# Machine-learning estimates (not simulated directly)

Crystal, Space group, Case, Theory, Remark, Result
Pd4ZnTiLa2, "P-6c2, hexagonal", (0001) surface, ML-DFT-r2SCAN, -, work function 2.74 eV
Ni2Tl3F7, "Cmmm, orthorhombic", -, ML-r2SCAN+U, without LO-TO splitting, highest zone-center phonon frequency 461 cm-1
CoBeSbS2, "Pca21, orthorhombic", Mg-on-Sb substitution, ML-r2SCAN+rVV10 with HSE06 band edges, further charges may be stable, transition level above valence band (0/-1) 0.30 eV
PtGeO4, "C2/m, monoclinic", O vacancy defect, ML-r2SCAN+rVV10 with HSE06 band edges, further charges may be stable, transition level above valence band (+1/0) 1.48 eV
"crystalline NbPd–a-HfO2 interface, interfacial oxygen 2 nm⁻²", -, -, ML-DFT-r2SCAN, a learned potential made the glass; this method failed a lab check, effective work function 4.16 eV
LuLiK2As2, "Ibam, orthorhombic", (112) surface, an ML model of the study of adsorption in HSE06 (starting from r2SCAN's structures), -, adsorption energy of H by HSE06 0.30 eV
tungsten dinitride, "P-6m2, hexagonal", -, an ML model of an optimally tuned hybrid with spin-orbit coupling, -, predicted band gap 1.35 eV
amorphous Mg51Si43Hf6 oxide, -, -, ML-r2SCAN+rVV10, a learned potential made the glass, density 3.30 g/cm³
KP2BaPt2, "P4/nmm, tetragonal", -, ML-r2SCAN+rVV10, -, predicted band gap 0.00 eV
amorphous Te0.86Ta0.14, -, -, ML-r2SCAN with HSE06's shift, a learned potential made the glass; this method failed a lab check, predicted Tauc gap 0.74 eV
P-3m1 HfS2(0001) on F-43m GaN(110), -, -, ML-r2SCAN+rVV10 with HSE06 band edges, -, valence offset (film less substrate) -0.40 eV
CsK2AlO3, P1, -, ML-DFT-HSE06, -, predicted band gap 4.41 eV